Within ML-r2SCAN, I1 Li1 O3 (R3c) (temperature: 300) is found to have a κ_L (avg., isotopically pure, 300 K, r2SCAN-BTE) of 2.3 W m⁻¹ K⁻¹.
The (112) surface of Pd2BiInS5 (Cmc21) was studied in ML-r2SCAN+rVV10, where its surface energy equals 0.7 J m⁻².
Within ML-r2SCAN+rVV10, the Ba1 Mg1 S2(101) surface (Pnma) is found to have a valence band maximum below the vacuum level of 4.7 eV.
The (001) surface of Ba4CaO5 (I4/m) was studied in ML-RPBE, where its RPBE adsorption energy of CH3 equals 1.5 eV.
Cu2 Mn2 Ni3 Rh2 Sc10 (C2) was studied in ML-r2SCAN, where its estimated band gap E_g equals 0.0 eV.
Within ML-r2SCAN+rVV10 with HSE06 band edges, Fm-3m BaO(100) on Pnma LaGaO3(100) is found to have a hole barrier from BaO into LaGaO3 of 1.9 eV.
Within ML-r2SCAN+rVV10, 1L-SnSe2 supported on Bi(01-12) is found to have an unrelaxed separation energy per unit area of 0.4 J m⁻².
Within an ML model of a dielectric-dependent hybrid + SOC, NaTa0.25Sb0.75O3/PbTiO3 (substrate: YGa0.75Lu0.25O3(001)) (remark: this method failed a lab check) is found to have a hole barrier from NaTa0.25Sb0.75O3 into PbTiO3 of -2.0 eV.
Sb1 Si1 (P21) was studied in ML-r2SCAN, where its m_e* equals 0.4 mₑ.
Hf and Si on each other's sites in Hf3Ti6SiSn2O24 (C2) (charge: 0) was studied in ML-r2SCAN, where its site-exchange energy for two neighboring atoms equals 0.7 eV.
Within ML-r2SCAN, amorphous cobalt-tantalum-phosphorus (60 at.% Co, 16 at.% Ta and 24 at.% P) (remark: a learned potential made the glass; the modulus is about 15% above a fully relaxed glass's) is found to have a Young's modulus (Y) of 185 GPa.
Within ML-r2SCAN, Al1 Cu1 Pt1 Zn1 (F-43m) is found to have an electrical resistivity at 300 K of 8 micro-ohm cm.
Within ML-HSE06, on the structure from r2SCAN+U, CuHAsO4·H2O (P-1) is found to have a high-frequency relative permittivity of 2.9.
Within ML-r2SCAN, AlB15Se16 (Cm) is found to have an effective mass of holes of 0.9 mₑ.
Within ML-r2SCAN, Ba9 K4 Na14 O18 (P63) is found to have a high-frequency dielectric constant ε_∞ (r2SCAN) of 3.3.
Within ML-r2SCAN, CdTe(001) covered by La5Si3 is found to have an interfacial energy σ of -1.4 J m⁻².
Within ML-r2SCAN, amorphous zirconium-scandium-lead (57 at.% Zr, 33 at.% Sc and 10 at.% Pb) (remark: a learned potential made the glass; the modulus is about 15% above a fully relaxed glass's) is found to have a Young's modulus (Y) of 62 GPa.
C6H18O8As2V (C2/c) was studied in ML-r2SCAN+rVV10, where its estimated band gap E_g equals 2.6 eV.
HgAl2ZnAs4 (P21) was studied in ML-HSE06, where its formation energy per atom equals -0.3 eV/atom.
Within ML-r2SCAN, amorphous SiO2/HfO2 with an oxide layer of 50% Ge and 50% Ra (remark: a learned potential made the glass; this method failed a lab check; the HfO2 is largely crystalline) is found to have a threshold-voltage change (ΔV_TH) of -0.78 V.
Al2 Pd1 S5 Se7 Y4 (P21) was studied in ML-r2SCAN, where its high-frequency dielectric constant ε_∞ (r2SCAN) equals 10.
Within ML-r2SCAN+rVV10, non-crystalline germanium-tellurium-selenium (8 at.% Ge, 8 at.% Te and 84 at.% Se) (remark: a learned potential made the glass) is found to have a density ρ of 4.3 g/cm3.
the crystalline MoVZn2/a-HfO2 interface was studied in ML-r2SCAN (remark: a learned potential made the glass), where its unrelaxed interfacial separation energy per unit area equals 2.1 J m⁻².
Within ML-GW (G0W0 from r2SCAN), Cr2 Ga6 Hf1 O29 Si6 (P-1) is found to have an estimated band gap E_g of 3.4 eV.